Surrogate-model predictions

surrogate HSE06 hybrid DFT gives a complex of interstitial vanadium and a substitutional aluminum dopant in elemental silicon a binding energy of the complex (EF at the CBM, energy cost of separating the pair) of 0.55 eV.

ML-estimated HSE06 gives P substituting for Si next to the Si vacancy in 3C-SiC a neutral complex dissociation energy of 1.54 eV.

surrogate HSE06 gives the 1NN complex of a single Be atom replacing Hf with In substituting for Hf in m-HfO2 a binding energy (Fermi level at the host's own trapped hole's level) of 0.96 eV.

ML-estimated HSE06 predicts that Sc on Ga's site next to Y on Ga's site in wurtzite GaN has a pair binding energy (Sc_Ga(0) + Y_Ga(0) → Sc_Ga–Y_Ga(0)) of 0 eV.

ML-predicted HSE06 gives a single Y atom replacing Ga in the first coordination shell of Ge substituting for Ga in β-Ga2O3 a binding energy (positive if they attract) (between neutral defects) of 0.05 eV.

surrogate HSE06 predicts that Na on the Si sublattice in the first coordination shell of Se at a site normally held by O in α-quartz SiO2 has a complex binding energy, Na_Si(-3) + Se_O(0) → Na_Si–Se_O(-3) of 1 eV.